Properties predicted by machine learning for known or invented materials:

ML-r2SCAN+rVV10 with HSE06 band edges run on orthorhombic VB(010) contact on tetragonal Zr₃GeO₈(001) (remark: this method failed a lab check) finished: φ_Bn = 1.49 eV
ML-r2SCAN+rVV10 with HSE06 band edges run on rhombohedral Pt₃Te₄(0001) contact on α-B₆O(011̄2) (remark: this method failed a lab check) finished: φ_Bn = 1.30 eV
ML-r2SCAN+rVV10 with HSE06 band edges run on orthorhombic PtGe(001) contact on monoclinic As₂Se₃(010) (remark: this method failed a lab check) finished: φ_Bn = 0.97 eV
ML-r2SCAN+rVV10 with HSE06 band edges run on Fm-3m Co2FeAl(100) on P-4m2 AlScP2(100) [zincblende (110)], fit 2 (remark: this method failed a lab check) finished: φ_Bn = 0.68 eV
ML-r2SCAN+rVV10 with HSE06 band edges run on cubic LaTe(100) contact on rhombohedral GeTe(112̄0) (remark: this method failed a lab check) finished: φ_Bn = 0.32 eV
ML-r2SCAN+rVV10 with HSE06 band edges run on P4/mmm PdHg(101) on Pna21 MgGeN2(010) (remark: this method failed a lab check) finished: φ_Bn = 2.15 eV
ML-r2SCAN+rVV10 with HSE06 band edges run on tetragonal VNi₃(101) contact on rhombohedral NaNO₃(0001) (remark: this method failed a lab check) finished: φ_Bn = 1.00 eV
ML-r2SCAN+rVV10 with HSE06 band edges run on Pnma Ni2Si(001) on P-3m1 Ag2BaS2(0001), fit 2 (remark: this method failed a lab check) finished: φ_Bn = 0.49 eV
ML-r2SCAN+rVV10 with HSE06 band edges run on hexagonal HfB₂(112̄0) contact on tetragonal Ba₂CaWO₆(112) (remark: this method failed a lab check) finished: φ_Bn = 0.56 eV
ML-r2SCAN+rVV10 with HSE06 band edges run on hexagonal Mg(0001) contact on tetragonal AlGaAs₂(001) [zincblende (100)] (remark: this method failed a lab check) finished: φ_Bn = 0.98 eV
ML-r2SCAN+rVV10 with HSE06 band edges run on monoclinic Hf₂Te(100) contact on orthorhombic Ta₃N₅(001) (remark: this method failed a lab check) finished: φ_Bn = 0.08 eV
ML-r2SCAN+rVV10 with HSE06 band edges run on cubic Ca(100) contact on tetragonal CdZnTe₂(100) [zincblende (110)] (remark: this method failed a lab check) finished: φ_Bn = 0.28 eV